Estimates, from a fitted model

For each compound: ML-estimated enthalpy of formation [eV atom⁻¹]; ML-estimated melting point [kelvins]; ML-estimated shear modulus [GPa]
Mg2Re8O21: -1.88, 1750, 101
Ba11Sc6O3: -0.90, 1064, 10.3
Ba5Sn8O21: -2.39, 1924, 51
NSi2: -0.45, 1643, 77
La2P2Ir3Pb: -0.92, 1843, 42.4
AgSn: -0.01, 625, 20.5
Gd6Mg5Te3O20: -2.93, 1762, 55
Al2Pd: -0.65, 1518, 43.0
MnAg2O3: -1.01, 1236, 30.2
Na2Ag2TeS: -0.65, 1055, 16.2
Na3YbSi2O7: -2.99, 1689, 43.8
Br2O5 (P21/c): 0.03, 373, 11.1
TmHO: -2.54, 1989, 68
Tm3Zn3P5: -1.07, 1751, 49.6
RhPd3: 0.04, 1749, 65
EuTaO4: -3.44, 2200, 75
ZnBr: -0.95, 637, 9.5
SrH4F2O2: -2.07, 654, 19.4
Rb4Sn3S14: -0.74, 808, 9.3
GdCu4Pd: -0.32, 1367, 44.6
LaAgTeS: -1.44, 1497, 23.5
CaLa4CuH2O9: -2.90, 1803, 48.7
Tl2SeI6 (P21/c): -0.27, 551, 6.9
CaPbS3: -1.07, 1133, 21.8